Neither calculated nor measured, every value below is a machine-learned model's estimate of what the named method would find. Some random noise has been added.

In ML-r2SCAN, the interfacial work of separation (both surfaces relaxed, impurity retained by the one that binds it more strongly) associated with the Ir(111)/Sr-ended SrHfO3(010) (orthorhombic perovskite structure) interface with 2.0e14 Cl atoms per square centimetre (remark: not checked against measurements) is 0.4 J/m2.
ML-HSE06 puts the neutral-state binding energy for the 1NN complex of substitutional Co with a single H interstitial in silicon at 2.05 eV.
The ML-HSE06 number for the binding energy (energy released when two neutral defects form a neutral pair) of one Nb atom in an interstitial position next to the P_Ge substitutional defect in Ge (Fd-3m) is about 0.8 eV.
ML-HSE06 | the Ti_i defect and the Ru interstitial on neighbouring sites in silicon | binding energy (drop in energy from two distant neutral defects to one neutral pair) | 0.92 eV
For reference, the ML-r2SCAN interfacial segregation energy for interstitial Hf located at the Si(001)/Os (hcp) boundary (remark: an idealized interface) is about -3.59 eV.
According to ML-HSE06, the incremental interstitial binding energy for the complex formed when the Pd interstitial joins the As4V complex in silicon (remark: all defects neutral) equals about 1.89 eV.
Checked the ML-HSE06 binding energy (cost of moving the two defects far apart, all species neutral) for a complex of an interstitial Ag atom and interstitial Sc at nearest-neighbour separation in diamond and got 4.43 eV.
The ML-HSE06 value of the association energy (energy released on pairing, with all species neutral) for the nearest-neighbour pair of an interstitial Fe atom and interstitial F in SiGe is 0.77 eV.
Q: What is the ML-r2SCAN segregation energy (dopant energy at the best interface site minus that inside the semiconductor) for an extra H atom between lattice sites at the buried interface of Li-covered Ge(001) (remark: an idealized interface)? A: -1.49 eV.
Estimated stepwise interstitial binding energy for interstitial Fe bound to a vacancy decorated with two Bi on adjacent substitutional sites in silicon (remark: all defects neutral) (ML-HSE06): about 2.0 eV.
ML-HSE06 predicts the neutral-state binding energy for a defect pair in SiGe, ordered as zinc blende (the real alloy is random) with the Pd_i defect next to one Na atom in place of a host Si atom to be about 1.95 eV.
The ML-HSE06 functional places the binding energy (drop in energy from two distant neutral defects to one neutral pair) for substitutional Mn on the Ga site in the first coordination shell of an interstitial O atom in zinc-blende GaAs at about 0.68 eV.
If ML-r2SCAN+rVV10 is used for an interface holding N at an areal density of 5.4 nm^-2 between Mg(0001) and YF3(010) (β-YF3 structure) (remark: this method failed a lab check: a work of adhesion's change between two substrates), the resulting film-substrate work of separation (including relaxation, with the impurity remaining on the surface where it is more stable) is 0.6 J/m².
